Machine-learning estimates, not calculations

zinc-blende SiGe in F-43m, substitutional Sc on the Ge site as a nearest neighbour of one S atom in place of a host Si atom, an ordered alloy; surrogate HSE06 (remark: shallow levels aren't counted); transition level above valence band (+1/0) 0.82 eV
c-Si, nearest-neighbor pair of C in place of one Si atom and Ag in place of one Si atom; estimated HSE06; stabilization energy of the pair in Ag_Si(-1) + C_Si(0) → Ag_Si–C_Si(-1) 0.91 eV
baddeleyite (ZrO2), 1NN complex of B occupying one Zr site with W occupying one Zr site; estimated HSE06; charge-conserving binding energy for B_Zr(-1) + W_Zr(0) → B_Zr–W_Zr(-1) 0.27 eV
zircon-type ZrSiO4, La_Zr-V_Zr complex; ML-predicted HSE06; binding energy for E_F pinned at mid-gap -0.83 eV
cuprite Cu2O, extra Li atom between lattice sites adjacent to the Hf-on-Cu substitution; estimated HSE06; pair binding energy at total charge +2 -0.43 eV
SiC, Ta_C-V_C pair in charge state 0, 3C; ML-estimated r2SCAN; migration barrier 5.32 eV
beta-Ga2O3 in C2/m, Si-on-Ga substitution next to one Si atom in place of a host O atom; ML-estimated HSE06; binding energy for E_F pinned at mid-gap -0.61 eV
cubic diamond (C), Sb on C's site next to Sn on C's site; ML-predicted HSE06 (remark: shallow levels aren't counted); energy of the +2/+1 transition above the valence band top 0.36 eV
wurtzite AlN, nearest-neighbor pair of a H_i interstitial and a Cr atom at an interstitial site; ML-HSE06 (remark: shallow levels aren't counted); transition level above valence band (+1/0) 3 eV
low quartz (SiO2), Re on Si's site next to interstitial K; ML-predicted HSE06 (remark: shallow levels aren't counted); E(+2/+1) − E_VBM 3.17 eV
α-Al2O3, O_i defect with Cl substituting for O as its nearest neighbour; ML-HSE06 (remark: shallow levels aren't counted); +1/-1 level below the conduction band minimum 4.43 eV
TiO2 in I41/amd, Cl(i) in charge state +3, anatase; surrogate r2SCAN; hopping barrier for long-range diffusion 1.48 eV
baddeleyite-type HfO2, nearest-neighbour pair of La occupying one Hf site and the Cd-on-Hf substitution; ML-HSE06; energy gain upon Cd_Hf(+1) + La_Hf(0) → Cd_Hf–La_Hf(+1) 0.96 eV
Hf0.5Zr0.5O2 in hafnia's polar orthorhombic form, with Hf and Zr in alternate (001) planes, O on Hf's site next to Zn on Zr's site; estimated HSE06 (remark: shallow levels aren't counted); ε(-4/-5) above the valence band maximum 4.52 eV
zinc-blende GaAs, single C interstitial directly beside N substituting for As; ML-estimated HSE06; binding energy associated with N_As(0) + C_i(0) → N_As–C_i(0) 1.25 eV
GaSb-I, Si_Sb substitutional defect with Ca on the Ga sublattice as its nearest neighbour; estimated HSE06; binding energy (attraction positive) for Ca_Ga(-1) + Si_Sb(-1) + h⁺ → Ca_Ga–Si_Sb(-1) 0.08 eV
rutile GeO2, interstitial Fe beside a C_i interstitial; surrogate HSE06; energy gain upon C_i(0) + Fe_i(0) → C_i–Fe_i(0) 1.56 eV